{"compound": "GaN–a-Y₀.₆Al₀.₄O₁.₀₉N₀.₂₇ interface", "method": "ML-r²SCAN with hybrid band edges", "remark": "a learned potential made the glass; this method failed a lab check", "conduction band offset (CBO, barrier for electrons) [eV]": 1.45}
{"compound": "amorphous Hf0.9Sc0.1O1.95 on Ge7Sn", "method": "ML-r²SCAN with hybrid band edges", "remark": "a learned potential made the glass; this method failed a lab check", "conduction band offset (CBO, barrier for electrons) [eV]": 3.10}
{"compound": "MoS₂ monolayer–a-Si₂Sm₂O₇ interface", "method": "ML-r²SCAN with hybrid band edges", "remark": "a learned potential made the glass; this method failed a lab check; 4f levels left out", "conduction band offset (CBO, barrier for electrons) [eV]": 3.08}
{"compound": "amorphous Hf0.6Sc0.4O1.8 on monolayer MoS2", "method": "ML-r²SCAN with hybrid band edges", "remark": "a learned potential made the glass; this method failed a lab check", "conduction band offset (CBO, barrier for electrons) [eV]": 2.54}
{"compound": "MoS₂ monolayer–a-Y₀.₈Sm₀.₂O₁.₅ interface", "method": "ML-r²SCAN with hybrid band edges", "remark": "a learned potential made the glass; this method failed a lab check; 4f levels left out", "conduction band offset (CBO, barrier for electrons) [eV]": 3.41}
{"compound": "amorphous Lu0.5Ti0.5O1.5N0.17 on GaN", "method": "ML-r²SCAN with hybrid band edges", "remark": "a learned potential made the glass; this method failed a lab check", "conduction band offset (CBO, barrier for electrons) [eV]": 0.83}
{"compound": "Ga₂AsP–a-PrO₀.₃₃N₀.₇₈ interface", "method": "ML-r²SCAN with hybrid band edges", "remark": "a learned potential made the glass; this method failed a lab check; 4f levels left out", "conduction band offset (CBO, barrier for electrons) [eV]": 0.09}
{"compound": "4H-SiC–a-In₀.₇Ga₀.₃O₁.₅ interface", "method": "ML-r²SCAN with hybrid band edges", "remark": "a learned potential made the glass; this method failed a lab check", "conduction band offset (CBO, barrier for electrons) [eV]": -1.85}
{"compound": "WS₂ monolayer–a-Y₀.₇Be₀.₃O₁.₃₅ interface", "method": "ML-r²SCAN with hybrid band edges", "remark": "a learned potential made the glass; this method failed a lab check", "conduction band offset (CBO, barrier for electrons) [eV]": 3.29}
{"compound": "3C-SiC–a-Al₀.₉Y₀.₁O₁.₅ interface", "method": "ML-r²SCAN with hybrid band edges", "remark": "a learned potential made the glass; this method failed a lab check", "conduction band offset (CBO, barrier for electrons) [eV]": 2.52}
{"compound": "Si₃Ge–a-Sc₀.₅Ti₀.₅O₁.₂₇N₀.₃₂ interface", "method": "ML-r²SCAN with hybrid band edges", "remark": "a learned potential made the glass; this method failed a lab check", "conduction band offset (CBO, barrier for electrons) [eV]": 0.55}
{"compound": "InAs–a-B₂O₃ interface", "method": "ML-r²SCAN with hybrid band edges", "remark": "a learned potential made the glass; this method failed a lab check", "conduction band offset (CBO, barrier for electrons) [eV]": 5.11}